NiZr4In [Cmmm]
functional: ML-r²SCAN
plasma frequency: 3.2 eV

YNi3Ga2 [P6/mmm]
functional: ML-r²SCAN
plasma frequency: 4.8 eV

Pd9In2Sb [I-42m]
functional: ML-r²SCAN
plasma frequency: 3.7 eV

CaHf5TaPdN3 [C2/m]
functional: ML-r²SCAN
plasma frequency: 2.9 eV

Ho3Fe2Al4 [P-1]
functional: ML-r²SCAN
plasma frequency: 2.4 eV

Co16BP15 [R-3m]
functional: ML-r²SCAN
plasma frequency: 2.8 eV

TaWOsB [Cmc21]
functional: ML-r²SCAN
plasma frequency: 3.6 eV

Mg2Ir3Ge [R-3m]
functional: ML-r²SCAN
plasma frequency: 3.7 eV

UW4C4 [P4/m]
functional: ML-r²SCAN
plasma frequency: 2.5 eV

CoZn3 [P63/mmc]
functional: ML-r2SCAN, from the Fermi surface
mean plasma frequency: 3.7 eV

MgPd2Cu [I4/mmm]
functional: ML-r²SCAN
plasma frequency: 6.2 eV

La2Rh2Mg [C2/c]
functional: ML-r²SCAN
plasma frequency: 2.5 eV